Predictions of a model fitted to DFT for real and hypothetical materials (not first-principles results):

ML-DFT-r2SCAN run on CdCs3O8S2Ti in #82 finished: electronic contribution to the dielectric constant from r2SCAN = 3.00
ML-DFT-r2SCAN run on Li in Ru at 900 K finished: grain boundary segregation free energy = -0.49 eV
ML-r2SCAN+U+rVV10 run on AgF14KNi4Zn2 in #5 finished: estimated bandgap = 3.05 eV
ML-DFT-r2SCAN run on FrRb2Sr2As9 in P2221, temperature: 300 finished: isotopically pure average lattice thermal conductivity at room temperature (r2SCAN, BTE) = 0.38 W/m·K
ML-DFT-r2SCAN run on H26B31N28Si15 glass (ρ = 1.978 g/cm³) (remark: a learned potential made the glass) finished: ε(0) = 6.74
ML-r2SCAN+rVV10 run on amorphous Si79Cu21 oxide (remark: a learned potential made the glass) finished: elastic modulus (E) = 63 GPa
ML-DFT-r2SCAN run on (20-1)-oriented AlBiO2 surface in #15 finished: surface energy γ = 0.79 J/m^2
ML-r2SCAN with HSE06 band edges run on ZnSe (zinc monoselenide) in #216, Se-site Ge, in the growth that favours it most (remark: further charges may be stable) finished: formation energy with the Fermi level at midgap = 2.22 eV
ML-r2SCAN+rVV10 with HSE06 band edges run on cubic TaN(100) contact on Si3Ge(112) [diamond structure (110)] (remark: this method failed a lab check) finished: n-type barrier height = 0.81 eV
ML-r2SCAN+rVV10 run on 85.1ZrO2–14.9Al2O3 glass (mol%) (remark: a learned potential made the glass) finished: gravimetric density = 5.03 g cm⁻³
ML-DFT-r2SCAN run on AgBi3GeS7 in #173 finished: static ε_r = 36.4
ML-r2SCAN with hybrid band edges run on amorphous B0.9Mg0.1O1.45 on top of GaN (remark: a learned potential made the glass; this method failed a lab check) finished: conduction band offset (B0.9Mg0.1O1.45 relative to GaN) = 4.52 eV
ML-DFT-r2SCAN run on Mg2AuGa2 in C2/m, (11-2) surface finished: E_vac − E_F = 4.07 eV
ML-DFT-r2SCAN run on Rb3Sb4OCl6F7 in P1, (111) surface finished: surface energy γ = 0.12 J/m^2
ML-r2SCAN+rVV10 run on Ag(BF4)2 in C2/m (remark: without LO-TO splitting) finished: top zone-centre optical mode = 1209 1/cm
ML-r2SCAN+rVV10 run on Ba24Hg7TcTe32 in #215 finished: shear modulus μ = 13.0 GPa